Estimates for ideal, clean interfaces

compound; functional; work per unit area to separate the interface into two free surfaces [J/m^2]
MoSi2(101) (I4/mmm) on a Nb(110) (Im-3m) substrate; ML-r2SCAN+rVV10; 4.35